ML estimates for possibly hypothetical materials:

We ran ML-DFT-r2SCAN on Zr₂Rh₂SnSb (space group I4̄2d, No. 122) (remark: without LO-TO splitting) and found that its highest-frequency Γ mode without LO–TO splitting is 212 cm-1.
We ran ML-PBEsol+U on CaTe3O7 (space group Pnma) (remark: without LO-TO splitting) and found that its highest-frequency Γ mode without LO–TO splitting is 818 cm-1.
We ran ML-DFT-r2SCAN on Na3Eu(TiO3)3 (space group Cm) (remark: without LO-TO splitting) and found that its highest-frequency Γ mode without LO–TO splitting is 800 cm-1.
When B₂O₃ (space group P4̄2₁c, No. 114) is calculated with ML-r²SCANh (remark: without LO-TO splitting), the highest-frequency Γ mode without LO–TO splitting is 1283 cm-1.
We ran ML-r²SCAN+rVV10 on Cs₂Au₂GeS₄ (space group Fddd, No. 70) (remark: without LO-TO splitting) and found that its highest-frequency Γ mode without LO–TO splitting is 387 cm-1.
We ran ML-DFT-r2SCAN on Cd₃SrO₄ (space group Pmn2₁, No. 31) (remark: without LO-TO splitting) and found that its highest-frequency Γ mode without LO–TO splitting is 495 cm-1.
We ran ML-r²SCAN+rVV10 on Ca₂₄BiSb₇P₈ (space group Fmmm, No. 69) (remark: without LO-TO splitting) and found that its highest-frequency Γ mode without LO–TO splitting is 335 cm-1.
We ran ML-DFT-r2SCAN on Sr₂Hf₃S₈ (space group P1, No. 1) (remark: without LO-TO splitting) and found that its highest-frequency Γ mode without LO–TO splitting is 363 cm-1.
We ran ML-r²SCAN+rVV10 on GaC₆H₂O₄I₂·2H₂O (space group P1̄, No. 2) (remark: without LO-TO splitting) and found that its highest-frequency Γ mode without LO–TO splitting is 3448 cm-1.
When NaNH₂ (space group Fddd, No. 70) is calculated with ML-DFT-r2SCAN (remark: without LO-TO splitting), the highest-frequency Γ mode without LO–TO splitting is 3460 cm-1.
When Tm₃Sc₁₀Pd₅ (space group P2₁, No. 4) is calculated with ML-DFT-r2SCAN (remark: without LO-TO splitting), the highest-frequency Γ mode without LO–TO splitting is 239 cm-1.
When Ga₄SiSnPdS₇ (space group Cm, No. 8) is calculated with ML-DFT-r2SCAN (remark: without LO-TO splitting), the highest-frequency Γ mode without LO–TO splitting is 478 cm-1.
When Bi3Se4Br (space group C2/m) is calculated with ML-DFT-r2SCAN (remark: without LO-TO splitting), the highest-frequency Γ mode without LO–TO splitting is 185 cm-1.
When YGe₂MoRu (space group Amm2, No. 38) is calculated with ML-DFT-r2SCAN (remark: without LO-TO splitting), the highest-frequency Γ mode without LO–TO splitting is 295 cm-1.
When AgGe₂As₃ (space group Cc, No. 9) is calculated with ML-r²SCAN+rVV10 (remark: without LO-TO splitting), the highest-frequency Γ mode without LO–TO splitting is 286 cm-1.
When Rb₄PuNpF₁₆ (space group P1̄, No. 2) is calculated with ML-DFT-r2SCAN (remark: without LO-TO splitting), the highest-frequency Γ mode without LO–TO splitting is 629 cm-1.